crystal, space group, system, theory, remark, result
monoclinic PuSbI6, C2, -, ML-r2SCAN+rVV10, -, conduction-band effective mass 16.1 mₑ
NiHf gate electrode on amorphous SiO2, -, -, ML-r2SCAN, a learned potential made the glass; this method failed a lab check, "effective gate work function φ_m,eff 3.79 eV"
tetragonal AgCsO, I4/mmm, cesium vacancy, ML-r2SCAN+rVV10 with HSE06 band edges, further charges may be stable, charge-state transition level (0/−1) referenced to the VBM 0.69 eV
orthorhombic GaSm3O6 (110), Cmc2_1, -, ML-r2SCAN, 4f levels left out, ionization potential (IP) 5.35 eV
"PbTiO3–BiScO3 heterointerface, coherently strained to (001)-oriented SrTiO3", -, -, an ML model of a dielectric-dependent hybrid + SOC, this method failed a lab check, VBO (PbTiO3 relative to BiScO3) 0.16 eV
orthorhombic Pt4Ni4V3, Immm, -, ML-r2SCAN, -, compression modulus 236 GPa
Mo3Si on top of F-terminated diamond(110), -, -, ML-r2SCAN, -, specific interfacial energy -2.33 J/m²
cubic CuBr(110)/trigonal SiO2(10-10) heterointerface, -, -, ML-r2SCAN+rVV10 with HSE06 band edges, -, VBO (CuBr relative to SiO2) 3.58 eV
orthorhombic BaHfS3, Pnma, "Hf/Ba site exchange, charge: 0", ML-r2SCAN+rVV10, -, energy cost of swapping two nearby atoms 3.52 eV
monoclinic Y6Mg2O11 (10-1), P2_1/c, -, ML-r2SCAN, -, ionization potential (IP) 5.44 eV
triclinic As4S29, P1, -, ML-r2SCAN+rVV10, -, hole effective mass m_h* 4.7 mₑ
V5Se4, C2/m, -, ML-r2SCAN, -, predicted energy band gap 0.03 eV
triclinic C11H15NO5, P-1, -, ML-HSE06, -, predicted energy band gap 4.03 eV
Sc2Hf3N6, C2, -, ML-r2SCAN+rVV10, -, E_form -2.02 eV/atom
Sr5InMg4, P4/mmm, -, ML-r2SCAN, -, plasma frequency 4.13 eV
LaCrTeO6, P-31c, -, ML-r2SCAN+U, -, hole effective mass m_h* 8.1 mₑ
"melt-quenched amorphous silicon bismuth zirconium oxide (Bi/(Si+Bi+Zr) = 0.41, Zr/(Si+Bi+Zr) = 0.1)", -, -, ML-r2SCAN+rVV10, a learned potential made the glass, gravimetric density 5.50 g cm⁻³
"melt-quenched amorphous Te-As (31 at.% As, balance Te)", -, -, an ML model of a learned potential, -, specific mass 5.56 g cm⁻³
F-43m ZnS(110) on Pnma Sb2Se3(100), -, -, ML-r2SCAN+rVV10 with HSE06 band edges, -, VBO (ZnS relative to Sb2Se3) -0.55 eV
orthorhombic AlInS3, Cmc2_1, "In/Al site exchange, charge: 0", ML-r2SCAN+rVV10, -, energy cost of swapping two nearby atoms 0.24 eV
orthorhombic ScBeKSe3, Cmcm, -, ML-HSE06, -, optical dielectric constant 5.34
monoclinic Sn2Sc2O7, P2_1/c, -, ML-r2SCAN+rVV10, -, E_form -2.68 eV/atom
orthorhombic Cs2P2O6, Immm, -, "ML-HSE06 with spin-orbit coupling where it matters, averaged at 300 K, over all directions", -, average hole effective mass (HSE06) 5.5 mₑ
CaPt2AuO6, Cmmm, (110) surface, ML-r2SCAN, -, E_vac − E_F 5.16 eV